According to ML-HSE06+SOC, InAs0.6875P0.3125/AlAs0.3125Sb0.6875 on InP(001) (remark: this method failed a lab check) has a valence-band offset (first layer minus the second layer) of -0.2 eV.